Crystal  Symmetry  Case  Method  Result
Ga1 Sn1 Ti4  P-6m2, No. 187  -  ML-DFT-r2SCAN  net moment 0.001 μB/atom
Na3 O3 S1 V1  R3c, No. 161  absolute temperature 300 K  ML-r2SCAN+U  frequency below which heat is carried (90%) 187 cm-1